{"formula": "TlV/a-HfO2 interface, interfacial oxygen 7 nm⁻²", "xc": "ML-DFT (r2SCAN)", "remark": "a learned potential made the glass; this method failed a lab check", "effective work function [eV]": 4.5}
{"formula": "crystalline SiTi/a-ZrO2 interface", "xc": "ML-DFT (r2SCAN)", "remark": "a learned potential made the glass; this method failed a lab check", "effective work function [eV]": 3.9}
{"formula": "crystalline Hf3VC4 on amorphous HfO2 with 7 O/nm² between them", "xc": "ML-DFT (r2SCAN)", "remark": "a learned potential made the glass; this method failed a lab check", "effective work function [eV]": 3.7}
{"formula": "AuTi/a-SiO2 interface", "xc": "ML-DFT (r2SCAN)", "remark": "a learned potential made the glass; this method failed a lab check", "effective work function [eV]": 4.1}
{"formula": "Sn3Pb on amorphous ZrO2 with 2 O/nm² between them", "xc": "ML-DFT (r2SCAN)", "remark": "a learned potential made the glass; this method failed a lab check", "effective work function [eV]": 4.5}
{"formula": "Ca3Au/a-HfO2 interface", "xc": "ML-DFT (r2SCAN)", "remark": "a learned potential made the glass; this method failed a lab check", "effective work function [eV]": 3.3}
{"formula": "crystalline Nb3MoC4 on amorphous HfO2 with 7 O/nm² between them", "xc": "ML-DFT (r2SCAN)", "remark": "a learned potential made the glass; this method failed a lab check", "effective work function [eV]": 4.4}
{"formula": "Ti3N/a-ZrO2 interface", "xc": "ML-DFT (r2SCAN)", "remark": "a learned potential made the glass; this method failed a lab check", "effective work function [eV]": 3.7}
{"formula": "crystalline Hf3WC4/a-HfO2 interface", "xc": "ML-DFT (r2SCAN)", "remark": "a learned potential made the glass; this method failed a lab check", "effective work function [eV]": 4.0}
{"formula": "Sb3Pd on amorphous Al2O3", "xc": "ML-DFT (r2SCAN)", "remark": "a learned potential made the glass; this method failed a lab check", "effective work function [eV]": 4.7}
{"formula": "AlMo on amorphous HfO2", "xc": "ML-DFT (r2SCAN)", "remark": "a learned potential made the glass; this method failed a lab check", "effective work function [eV]": 3.6}
{"formula": "crystalline VAlC2/a-Al2O3 interface", "xc": "ML-DFT (r2SCAN)", "remark": "a learned potential made the glass; this method failed a lab check", "effective work function [eV]": 3.7}
{"formula": "crystalline Hf3MoP4 on amorphous SiO2", "xc": "ML-DFT (r2SCAN)", "remark": "a learned potential made the glass; this method failed a lab check", "effective work function [eV]": 4.1}
{"formula": "crystalline Nb3ScC4/a-Al2O3 interface", "xc": "ML-DFT (r2SCAN)", "remark": "a learned potential made the glass; this method failed a lab check", "effective work function [eV]": 4.0}
{"formula": "Pb3Tl/a-Al2O3 interface", "xc": "ML-DFT (r2SCAN)", "remark": "a learned potential made the glass; this method failed a lab check", "effective work function [eV]": 4.0}
{"formula": "Ba3Re on amorphous HfO2", "xc": "ML-DFT (r2SCAN)", "remark": "a learned potential made the glass; this method failed a lab check", "effective work function [eV]": 3.2}